Estimates for ideal, clean interfaces

estimated r2SCAN+rVV10 gives cubic LuMg(100) covered by tetragonal Fe2B(001) a work of separation of 4.29 J/m2.

estimated r2SCAN+rVV10 predicts that orthorhombic CaSnO3(100) covered by tetragonal CoPt(001) (remark: this method failed a lab check: work of separation) has a work of separation of 2.66 J/m2.

estimated r2SCAN+rVV10 predicts that β-Co(100) covered by NaCl-type InTe(110) has a work of separation of 2.06 J/m2.

estimated r2SCAN+rVV10 predicts that Fm-3m Co(100) on Fm-3m Xe(111) (remark: this method failed a lab check: work of separation) has a work of separation of 0.16 J/m2.

estimated r2SCAN+rVV10 gives hexagonal Dy(0001) covered by tetragonal Pt3Ge(101) a work of separation of 4.1 J/m2.

estimated r2SCAN+rVV10 gives cubic Ir3Ge7(110) covered by A15 Nb3Te(110) a work of separation of 4.29 J/m2.

estimated r2SCAN+rVV10 predicts that Fm-3m Cu(100) on Fm-3m Rb2Te(111) (remark: this method failed a lab check: work of separation) has a work of separation of 0.61 J/m2.

estimated r2SCAN+rVV10 gives Fd-3m LiZn(111) on Fm-3m Cu(100) a work of separation of 2.25 J/m2.

estimated r2SCAN+rVV10 predicts that tetragonal TiSb2(101) covered by CsCl-type TiRe(100) has a work of separation of 3.91 J/m2.

estimated r2SCAN+rVV10 predicts that cubic InAs(110) covered by tetragonal Ba2PbO4(110) has a work of separation of 1.23 J/m2.

estimated r2SCAN+rVV10 predicts that face-centered cubic Pt(100) covered by orthorhombic CrB(010) has a work of separation of 6.44 J/m2.

estimated r2SCAN+rVV10 gives P42/mnm MoO2(100) on I-42m Cu2CdSnTe4(101) (remark: this method failed a lab check: work of separation) a work of separation of 0.55 J/m2.